Surrogate-model predictions

Cmcm Hf3AlN(010) on P3121 Se(10-10)
functional: ML-estimated r2SCAN+rVV10
remark: this method failed a lab check: work of separation
W$_{sep}$: 4.3 J/m²

Mg(0001)/spinel-type ZnGa$_{2}$O$_{4}$(001) interface
functional: ML-estimated r2SCAN+rVV10
remark: this method failed a lab check: a work of adhesion's change between two substrates
W$_{sep}$: 1.2 J/m²

monoclinic MoO$_{2}$(010) on an orthorhombic perovskite YScO$_{3}$(110) substrate
functional: ML-estimated r2SCAN+rVV10
remark: this method failed a lab check: work of separation
W$_{sep}$: 2.1 J/m²

tetragonal NbAs(001) on a hexagonal AlN(10$\bar{1}$0) substrate
functional: ML-estimated r2SCAN+rVV10
remark: this method failed a lab check: work of separation
W$_{sep}$: 2.9 J/m²

P63mc CdS(10-10) on I4/mcm AgAuF4(112)
functional: ML-estimated r2SCAN+rVV10
W$_{sep}$: 0.9 J/m²

Sc(0001) on BaWO4(001) (scheelite structure)
functional: ML-estimated r2SCAN+rVV10
remark: this method failed a lab check: a work of adhesion's change between two substrates
W$_{sep}$: 1.9 J/m²

orthorhombic RuB$_{2}$(100) on an orthorhombic CoGe$_{2}$(111) substrate
functional: ML-estimated r2SCAN+rVV10
W$_{sep}$: 2.7 J/m²